Estimated by a model fitted to DFT

- YSi(111) [Cmcm] on Nb3S4(10-10) [P6_3/m]: ML-predicted r²SCAN+rVV10 W_sep 1.99 J/m2